ML-r²SCAN predicts that hexagonal Cu9 Mg4 Y2 Zn9 (space group P6/mmm) has an energy width ΔE of the hyperbolic window of 0.000 eV.

ML-r²SCAN gives tetragonal La1 Mg5 Sr4 (space group P4/mmm) an elastic modulus c13 of 20 GPa.

ML-r²SCAN predicts that trigonal Cu15 Se11 Te4 (space group P-3m1) has a crystal binding energy relative to isolated atoms of 3.32 eV/atom.

ML-r²SCAN predicts that Na2MgSi (space group P-43m) has a phonon free energy at 298 K of -20 meV/atom.

ML-r²SCAN gives Sr5Sc9Cd3Fe3 (space group P4/m) an elastic modulus c11 of 63 GPa.

ML-r2SCAN+rVV10 gives trigonal Ba1 O6 Pd1 Se1 (space group P-31c) a magnetic moment per atom of 0.000 μB per atom.

ML-r2SCAN+rVV10 gives Rb2PdP2 (space group Cmcm) (at 300 K) a median group velocity of heat-carrying phonons of 1.73 km/s.

ML-r²SCAN predicts that tetragonal Ni9 Si1 Zr2 (space group P4/mmm) has an elastic modulus c66 of 112.9 GPa.

ML-r2SCAN+U predicts that LaNi7O12 (space group Im-3) has a bulk resistivity × electron mean free path of 32.3 ×10⁻¹⁶ Ω m².

ML-r2SCAN+rVV10 predicts that monoclinic Ba4 S2 Se1 Te1 (space group Cm) has an E_form (SOC) of -2.31 eV/atom.

ML-r²SCAN gives trigonal Cl1 Ge2 I1 Na2 O12 (space group P312) (at 300 kelvin) a median group velocity of heat-carrying phonons of 3.21 km/s.

ML-r²SCAN predicts that orthorhombic Cu5 Rh6 Te1 (space group Pmmm) has a R at λ = 550 nm of 61.1 %.

ML-r²SCAN gives rhombohedral Mg2 Mn1 Zn9 (space group R3m) a R at λ = 550 nm of 70.3 %.

ML-r2SCAN+rVV10 gives C2/m Ni3Sn4(100) on P-31c Ti3O(10-10) a Φ(film) − Φ(substrate) of 1.09 eV.

ML-r²SCAN predicts that Nb5Se2 (space group C2/c) has an ε″ (interband, 0.75 eV) of 60.

ML-r²SCAN gives monoclinic Ga2 La4 Se9 (space group P21/c) a conduction-band polaron mass of 1.70 m₀.

ML-r2SCAN+rVV10 gives hexagonal Ag1 La3 Si1 Te7 (space group P63) a crystal density of 6.33 g/cm³.

ML-r²SCAN gives tetragonal Ag6 Au3 Be2 Zn4 (space group I4/mmm) a V/N of 15.1 A^3/atom.

ML-r²SCAN predicts that Pb4Ti5Si4O22 (space group C2/m) has an elastic modulus of 146 GPa.

ML-r²SCAN gives the (001) surface of Sr3Ge2Sn2 (space group Immm) a mean of the two principal surface stresses (tension positive) of 0.66 N/m.

ML-r²SCAN predicts that BeZnSi2P4 (space group I-4) has a largest electromechanical coupling k_t² of 0.03 %.

ML-r²SCAN predicts that tetragonal Cr1 Pt1 Zn1 (space group P4mm) has a luminous transmittance of a 10 nm thick film of 19.4 %.

ML-r²SCAN predicts that tetragonal F4 Hg1 K2 (space group I4/mmm) has a mean polar LO phonon energy of 29.2 meV.

ML-r2SCAN+U+rVV10 predicts that monoclinic B5 Cr1 O12 (space group C2/m) has a mean-field ordering temperature of 26.9 K.

ML-r²SCAN predicts that orthorhombic Hf1 P2 Ta3 (space group Fmm2) has a Poisson's ratio (μ) of 0.279.

ML-r²SCAN predicts that monoclinic Ir1 Pt5 Ti2 (space group C2/m) has an imaginary part of the dielectric function at 633 nm of 38.2.

ML-r²SCAN predicts that hexagonal Ag1 C1 Ta1 V1 (space group P-6m2) has a predicted band gap with SOC of 0.00 eV.

ML-r²SCAN gives tetragonal Ga1 In1 Rb2 Se4 (space group I-42m) a K/G of 1.69.

ML-r²SCAN predicts that SrLa2InGe (space group I4mm) has an elastic modulus c44 of 21.0 GPa.

ML-r²SCAN predicts that orthorhombic Ag1 Ba1 Br1 O6 Sn1 (space group P21212) has a m_e*[001] of 2.03 m₀.

ML-r²SCAN predicts that monoclinic Er3 H1 O4 (space group C2/c) has an elastic modulus of 195 GPa.

ML-r²SCAN predicts that rhombohedral Al1 In1 O1 (space group R-3m) has a bare Drude plasma energy of 5.28 eV.